ML estimates for real and hypothetical materials (not calculations):

With ML-r2SCAN+rVV10, we obtain for bilayer CaHBr (remark: this method failed a lab check) a work of separation of 0.278 J/m². Calculations on bilayer TaZnSe5 with ML-r2SCAN+rVV10 (remark: this method failed a lab check) yield a work of separation of 0.344 J/m². With ML-r2SCAN+rVV10, we obtain for Nb₂Te₆I in bilayer form (remark: this method failed a lab check) a work of separation of 0.309 J/m². Calculations on bilayer CuSbAs2Se6 with ML-r2SCAN+rVV10 (remark: this method failed a lab check) yield a work of separation of 0.315 J/m².